Properties predicted by machine learning (not simulated directly)

Al1 Ga2 O6 Y1(001) surface in C2/c, from the bulk band edges; ML-HSE06; E_vac − E_VBM: 7.5 eV
Ba3WO5Br2 in I4/mmm, Zr on Br's site, in the growth that favours it most; ML-r2SCAN with HSE06 band edges (remark: further charges may be stable); E_form (EF at midgap): 1.9 eV
trigonal Ag₂F(011̄1) on top of monoclinic InGa₃N₄(010) [wurtzite (11-20)]; ML-r2SCAN+rVV10 (remark: this method failed a lab check); work of separation per unit area: 1.6 J/m²
orthorhombic BaNb₂O₆(021) on orthorhombic GeSe(100); ML-r2SCAN+rVV10 with HSE06 band edges; valence band lineup (film measured from the substrate): -3.4 eV
Mg₂SiO₄(100) (olivine type) with a CoAl(110) overlayer; ML-r2SCAN+rVV10 with HSE06 band edges; electron injection barrier: 3.4 eV
cubic GaSb(100) on trigonal MgBe₂N₂(0001), lattice match 2; ML-r2SCAN+rVV10 with HSE06 band edges; valence band lineup (film measured from the substrate): 2.1 eV
Cs2 Te3 Ti1 in C2/m; ML-r²SCAN; lattice contribution to the thermal conductivity at room temperature (directional average, single isotope per element, r2SCAN + BTE): 0.32 W/(m·K)
B₀.₆₆Y₀.₂₆Si₀.₀₈O₁.₅₄ glass; ML-r2SCAN with HSE06's shift (remark: a learned potential made the glass; this method failed a lab check); estimated band gap energy by the Tauc method: 6.8 eV
Ac2 K1 Sb1 Te2(101̄3) surface in P3̄m1, from the bulk band edges; ML-HSE06; E_vac − E_VBM: 4.3 eV
Hg2 Ir3 Zr4 in I4/mmm; ML-r²SCAN; formation enthalpy: -0.7 eV/atom
InBTeO5 in P21; ML-r²SCAN; electron effective mass: 1.6 m0
Br6 Cs2 Zr1(110) surface in Fm3̄m; ML-r²SCAN; ΔE_H* (r2SCAN): 1.3 eV